Crystal & Theory & Density [g/cm³] \\
\hline
a-Si0.41La0.39Mg0.15Ti0.05O1.143N0.341 & an ML model of a learned potential & 4.52 \\
amorphous As30Te70 & an ML model of a learned potential & 5.57 \\
a-As24Sb8S68 & an ML model of a learned potential & 3.01 \\
amorphous Ge15Si7Te78 & an ML model of a learned potential & 5.18 \\
a-Ge34As14Ga24S28 & an ML model of a learned potential & 4.25 \\
a-Sb20Se51Te29 & an ML model of a learned potential & 5.27 \\
a-Sb13Al8Se79 & an ML model of a learned potential & 4.47 \\
a-As27Ge10Si13S50 & an ML model of a learned potential & 2.72 \\
amorphous As53Ta28Ti19 oxide & an ML model of a learned potential & 4.61 \\
amorphous As85Al15 oxynitride with 35% N & an ML model of a learned potential & 3.93 \\
amorphous La55Ta23Ga22 oxide & an ML model of a learned potential & 6.09 \\
a-Si0.87Y0.13O1.431N0.336 & an ML model of a learned potential & 2.78 \\
amorphous 92.6SiO2–5.3Al2O3–2.1TiO2 (mol%) & an ML model of a learned potential & 2.19 \\
amorphous Ge13S87 & an ML model of a learned potential & 2.15 \\
a-Ge11As12Te77 & an ML model of a learned potential & 5.46 \\
a-Ge52Si3S45 & an ML model of a learned potential & 3.59 \\